Estimates, from a fitted model

Columns: ML-estimated fundamental gap [electron volts]; ML-estimated volume per atom [Å³]; ML-estimated Debye temperature θ_D [K]; ML-estimated room-temperature thermal conductivity [W/(m K)]
orthorhombic zinc iron oxide (ZnFe$_2$O$_3$) (Pnma, no. 62): 2.06, 10.5, 470, 4.3
Se0.1S0.9: 2.42, 26, 180, 1.7
SrBeGeS4 (Ama2): 3.51, 22, 320, 1.8
Si3Cu2ZnS8: 2.86, 19.5, 330, 1.7
Cu$_{2.09}$Mn$_{0.15}$Zn$_{0.91}$Si$_{0.95}$S$_4$: 2.83, 18.4, 340, 2.2
CsLaGeO$_4$: 5.44, 17.8, 300, 1.6
CsGd(Te$_2$O$_5$)$_2$: 3.51, 17.5, 240, 1.1
MnCuP3: 0.72, 15.3, 420, 4.4
SrSmAsO: 1.68, 23, 290, 2.7
Na2GeSO6: 5.61, 12.0, 470, 2.7
CaF1.5H0.5: 7.50, 13.2, 510, 4.7
TlSbO$_2$: 2.27, 19.5, 180, 2.0
orthorhombic Te$_{0.06}$Re$_{1.94}$S$_2$O$_{13}$ (Pba2, no. 32): 3.04, 14.0, 270, 3.4
triclinic Y$_2$ZnTe$_2$S$_2$O$_{14}$ (P$\bar{1}$, no. 2): 4.62, 13.6, 330, 1.4
tetragonal potassium iridium selenide (KIrSe$_2$) (I$\bar{4}$2d, no. 122): 1.25, 23, 230, 3.2
CsBaPS$_4$: 3.96, 29, 180, 0.8
silver thallium holmium sulfide (Ag$_{0.15}$Tl$_{0.85}$HoS$_2$): 2.11, 25, 210, 0.9
BiOBr$_{0.86}$I$_{0.14}$: 2.19, 21, 160, 0.9
neodymium yttrium oxide (NdYO$_3$): 5.39, 14.7, 450, 2.5
H$_5$AuC$_{11}$F$_2$: 2.15, 11.4, 230, 2.7
Sn0.15Ge0.85Bi2Te4 (R-3m): 0.22, 31, 160, 0.72
sodium calcium titanium oxide (Na$_2$Ca$_2$TiO$_5$): 4.21, 13.0, 530, 2.8
cubic zinc beryllium selenide (Zn$_{0.7}$Be$_{0.3}$Se) (F$\bar{4}$3m, no. 216): 3.34, 21, 310, 5.8
ClNbN$_2$: 1.71, 15.9, 330, 7.4